Output of a DFT surrogate for known or invented materials (not first-principles results).

Within ML-r²SCAN, tetragonal ZnSi₂N₃ [P4/m] is found to have an ion-clamped dielectric constant (r²SCAN) of 4.4. orthorhombic La₃PO₇ [C222₁] was studied in ML-r²SCAN, where its optical dielectric constant equals 4.0. Gd2MgHfS6 [Ibca] was studied in ML-HSE06, on the structure from r2SCAN, where its optical dielectric constant equals 5.8. orthorhombic Mn₂Cr₂O₅ [Ima2] was studied in ML-r²SCAN, where its optical dielectric constant equals 5.6. Within ML-HSE, trigonal BaCa₂Sn₃Te₃O₁₈ [P312] is found to have an optical dielectric constant of 3.1. orthorhombic Sr₄FeNbO₈ [Cmmm] was studied in ML-HSE, where its optical dielectric constant equals 4.1. Within ML-r²SCAN, Mg2WMoN4 [Pmmn] is found to have an ion-clamped dielectric constant (r²SCAN) of 11. rhombohedral Pb₄HgF₁₀ [R3̄m] was studied in ML-HSE, where its optical dielectric constant equals 3.1. K4Be3O5 [C2/c] was studied in ML-HSE, where its optical dielectric constant equals 2.5. orthorhombic Na₂WO₄ [Fddd] was studied in ML-HSE, where its optical dielectric constant equals 2.5. monoclinic CuBeGaSe₃ [Cc] was studied in ML-HSE06+D3, where its optical dielectric constant equals 6.9. monoclinic Zn₃TeSe₂ [Cc] was studied in ML-r2SCAN and r2SCAN+rVV10, where its optical dielectric constant equals 7.0. cubic MgTiO₃ [Pm3̄m] was studied in ML-r²SCAN, where its ion-clamped dielectric constant (r²SCAN) equals 5.7. Within ML-r2SCAN and r2SCAN+rVV10, tetragonal RbNaTl₂Cl₈ [I4̄] is found to have an optical dielectric constant of 3.1. orthorhombic Na₁₇Ce₃Np₆P₄Se₃₀ [Pnma] was studied in ML-HSE, where its optical dielectric constant equals 5.5. Within ML-r²SCAN, monoclinic KTa(PO₄)₂ [C2/m] is found to have an ion-clamped dielectric constant (r²SCAN) of 2.8. rhombohedral Ga₃FeO₆ [R3̄] was studied in ML-HSE, where its optical dielectric constant equals 4.3. tetragonal LiBiSiS₄ [P4/nbm] was studied in ML-HSE, where its optical dielectric constant equals 6.7. Within ML-r²SCAN, CsLiTe [P4/mmm] is found to have an ion-clamped dielectric constant (r²SCAN) of 4.2. orthorhombic Ce₃BiO₄Cl₄ [Pmm2] was studied in ML-HSE, where its optical dielectric constant equals 4.1. hexagonal Li₃DySi₂O₇ [P6₃/mmc] was studied in ML-HSE, where its optical dielectric constant equals 2.6. trigonal Sn₅Tc₂O₉ [P321] was studied in ML-HSE, where its optical dielectric constant equals 6.1. triclinic LiNi(SeO₄)F [P1̄] was studied in ML-r2SCAN+U and HSE06, where its optical dielectric constant equals 2.8. Within ML-r²SCAN, cubic CsScRu(CN)₆ [F4̄3m] is found to have an ion-clamped dielectric constant (r²SCAN) of 3.3.